# Surrogate-model predictions for materials that may not exist (not simulated directly)

Task: estimate the ML-DFT-r2SCAN result for Li2Zr7S9 (space group P3m1) (remark: without LO-TO splitting).
Answer: highest phonon wavenumber at q = 0 (without LO–TO splitting) 420 cm-1

Task: estimate the ML-DFT-r2SCAN result for monoclinic Ga4Al2O9 (space group Pm, no. 6) (remark: without LO-TO splitting).
Answer: highest phonon wavenumber at q = 0 (without LO–TO splitting) 862 cm-1

Q: What does ML-DFT-r2SCAN give for rhombohedral Ca13Sc6F43 (space group R3, no. 146) (remark: without LO-TO splitting)?
A: The highest phonon wavenumber at q = 0 (without LO–TO splitting) is 530 cm-1.

Q: What does ML-r2SCAN+rVV10 give for orthorhombic CsP5 (space group Pmc21, no. 26) (remark: without LO-TO splitting)?
A: The highest phonon wavenumber at q = 0 (without LO–TO splitting) is 499 cm-1.

Q: What does ML-r2SCAN+rVV10 give for orthorhombic InSnSiP (space group Pmn21, no. 31) (remark: without LO-TO splitting)?
A: The highest phonon wavenumber at q = 0 (without LO–TO splitting) is 416 cm-1.

Q: What does ML-r2SCAN+U give for Mg2PdF8 (space group C2/m) (remark: without LO-TO splitting)?
A: The highest phonon wavenumber at q = 0 (without LO–TO splitting) is 647 cm-1.

Task: estimate the ML-DFT-r2SCAN result for RbBe4As3 (space group P4/mmm) (remark: without LO-TO splitting).
Answer: highest phonon wavenumber at q = 0 (without LO–TO splitting) 578 cm-1

Task: estimate the ML-r2SCAN+rVV10 result for rhombohedral Bi2TeBr4 (space group R-3m, no. 166) (remark: without LO-TO splitting).
Answer: highest phonon wavenumber at q = 0 (without LO–TO splitting) 167 cm-1

Task: estimate the ML-DFT-r2SCAN result for tetragonal La2ScGaO6 (space group I-42m, no. 121) (remark: without LO-TO splitting).
Answer: highest phonon wavenumber at q = 0 (without LO–TO splitting) 690 cm-1

Q: What does ML-DFT-r2SCAN give for orthorhombic ordered MgSe0.5S0.5 (space group Pna21, no. 33) (remark: without LO-TO splitting)?
A: The highest phonon wavenumber at q = 0 (without LO–TO splitting) is 351 cm-1.

Q: What does ML-DFT-r2SCAN give for Ba2Y3BiO8 (space group P-4m2) (remark: without LO-TO splitting)?
A: The highest phonon wavenumber at q = 0 (without LO–TO splitting) is 600 cm-1.

Q: What does ML-DFT-r2SCAN give for cubic Ba3B2N4 (space group Pm-3m, no. 221) (remark: without LO-TO splitting)?
A: The highest phonon wavenumber at q = 0 (without LO–TO splitting) is 1723 cm-1.

Task: estimate the ML-DFT-r2SCAN result for trigonal Mg4BeGa6Ge10O34 (space group P3, no. 143) (remark: without LO-TO splitting).
Answer: highest phonon wavenumber at q = 0 (without LO–TO splitting) 873 cm-1

Task: estimate the ML-DFT-r2SCAN result for monoclinic LiBe(CO3)(OH) (space group C2/c, no. 15) (remark: without LO-TO splitting).
Answer: highest phonon wavenumber at q = 0 (without LO–TO splitting) 3502 cm-1

Task: estimate the ML-r2SCAN+U result for TlV4O8 (space group Cm) (remark: without LO-TO splitting).
Answer: highest phonon wavenumber at q = 0 (without LO–TO splitting) 751 cm-1

Q: What does ML-DFT-r2SCAN give for Nd2O2S (space group P-3m1) (remark: without LO-TO splitting)?
A: The highest phonon wavenumber at q = 0 (without LO–TO splitting) is 433 cm-1.

Q: What does ML-DFT-r2SCAN give for orthorhombic Sr2VSbO6 (space group Cmc21, no. 36) (remark: without LO-TO splitting)?
A: The highest phonon wavenumber at q = 0 (without LO–TO splitting) is 849 cm-1.

Q: What does ML-r2SCANh give for monoclinic CaMg3GeN4 (space group Cm, no. 8) (remark: without LO-TO splitting)?
A: The highest phonon wavenumber at q = 0 (without LO–TO splitting) is 773 cm-1.

Task: estimate the ML-DFT-r2SCAN result for tetragonal Ca4V2MoO12 (space group P41, no. 76) (remark: without LO-TO splitting).
Answer: highest phonon wavenumber at q = 0 (without LO–TO splitting) 948 cm-1

Q: What does ML-DFT-r2SCAN give for KInMo2O8 (space group Pbcn) (remark: without LO-TO splitting)?
A: The highest phonon wavenumber at q = 0 (without LO–TO splitting) is 993 cm-1.

Task: estimate the ML-r2SCAN+rVV10 result for rhombohedral Sr3Ba3TiS8 (space group R-3m, no. 166) (remark: without LO-TO splitting).
Answer: highest phonon wavenumber at q = 0 (without LO–TO splitting) 292 cm-1

Q: What does ML-DFT-r2SCAN give for Ac2ZrS5 (space group Pnma) (remark: without LO-TO splitting)?
A: The highest phonon wavenumber at q = 0 (without LO–TO splitting) is 348 cm-1.

Q: What does ML-DFT-r2SCAN give for cubic AlGa2WC2 (space group Pm-3m, no. 221) (remark: without LO-TO splitting)?
A: The highest phonon wavenumber at q = 0 (without LO–TO splitting) is 642 cm-1.

Q: What does ML-DFT-r2SCAN give for Zr2MoIn (space group P4/mmm) (remark: without LO-TO splitting)?
A: The highest phonon wavenumber at q = 0 (without LO–TO splitting) is 238 cm-1.